Task: estimate the ML-r²SCAN with HSE06 band edges result for an Ag3Sn/AlN (000-1) Schottky contact (remark: this method failed a lab check).
Answer: electron barrier 3.72 eV

Task: estimate the ML-HSE06 + spin-orbit coupling result for the MgSTe (12.5% Te)/In0.5Ga0.5P0.3125Sb0.6875 interface on GaAs0.5P0.5(110) (remark: this method failed a lab check).
Answer: electron barrier from the first layer into the second -0.62 eV